Estimates, from a fitted model

compound | ML-estimated bandgap [eV]
Sn0.71Sr0.29Se 1.01
EuBiMo2O9 3.06
Sb2S1.59Se1.41 (space group Pnma) 1.39
ZnCu0.5SiAg1.5Se4 2.26
Lu1.9Y0.1Ge2O7 5.45
RbPS16F6 (space group C2/c) 2.53
Cr0.5Ga0.5Se2 1.07
Al1.9Sn0.1O3 7.25
Ba0.3Zn0.7P2F12 9.49
Rb3La0.03Y1.97Cl9 6.49
GaBiS3 1.83
Sr0.94Li3Ca0.06MnN3 1.13
Hg0.2In2.4Li0.32Ag0.08Te4 0.89
K2P0.009Na0.291O2.92 2.03
CeBiO3 2.01
S0.1Cr0.9MoO4 2.04
KCd4Ga5S12 2.94
ordered TlSi1.5Sn0.5Ag2S5 2.27
Li3Be3Mo2As7 0.71
Bi2Mo0.97W0.03O6 2.53
Rb12Si2Pb3Br8Cl18 3.62
Lu0.15Dy0.85VO4 3.67
Zn0.2Ga0.78Sb0.8Te0.22 0.91
Cs2In0.1Sn0.93I5.9 1.21